Neural-network predictions for materials that may not exist:

Sc8As3SeSb4 (R-3m, No. 166) | ML-r2SCAN | shear modulus of elasticity 51 GPa